crystal  symmetry  case  functional  remark  result
a-SnO₂-WO₃-ZnO-Ga₂O₃ (molar ratio 45.9:21.9:23:9.3)  -  -  ML-r²SCAN with HSE06's shift  a learned potential made the glass; this method failed a lab check  estimated E_g (Tauc) 3.49 eV
AuSn₄ (010) [Ccce] deposited on Ag₃PS₄ (010) [Pmn2₁]  -  -  ML-r²SCAN+rVV10 with HSE06 band edges  this method failed a lab check  electron Schottky barrier 1.08 eV
DyNbB4  P42/mnm  (103) surface  ML-r2SCAN  -  work function φ 3.86 eV
Y₂TeO₆  #12  -  ML-r2SCAN  -  ε_s 13.5
NaTm₃GeO₈  #7  neutral Ge vacancy, Ge-rich  ML-r2SCAN  -  defect formation enthalpy ΔH_f 8.28 eV
amorphous Ge38Sb62  -  -  ML-r²SCAN+rVV10  a learned potential made the glass  volumetric mass density 5.87 g cm⁻³
Sr₂Zr₃O₈(31-1)  #12  from the bulk band edges  ML-HSE06  -  ionization potential 7.24 eV
ScSn2 on AlGaN2(0001)  -  -  ML-r2SCAN  -  interface energy E_int 0.33 J m⁻²